Estimates, from a fitted model

Columns: ML-estimated energy gap [eV]; ML-estimated total thermal conductivity [W/(m K)]; ML-estimated Young's modulus [gigapascals]
InSb0.06As0.94 is 0.35 11.0 69
KNaO is 3.4 2.67 51
Mo0.41W0.59S1.44Se0.56 is 1.9 36.4 97
Na2NiSe8Si3 is 1.8 1.19 30.0
LiIr2P2 is 0.62 13.4 142
EuO6Pb2Ta is 2.9 1.75 133
O8SeSrV2 is 2.4 1.73 69
InAlTeS2 is 2.5 1.21 40.6
In1.98Mo0.02O3 is 3.2 10.9 174
HoFe0.5Mo0.5O3 is 0.76 2.72 170
Dy4S9SbY is 1.9 0.77 88
HfBr0.1Cl3.9 is 4.9 1.25 20.0
MgRbSb is 1.0 3.01 35.3
AuGeNd3Se7 is 1.8 0.68 73
CdLu2Te4 is 1.1 1.32 44.9
Cs3F5O9Si3Sr4 is 6.5 1.12 75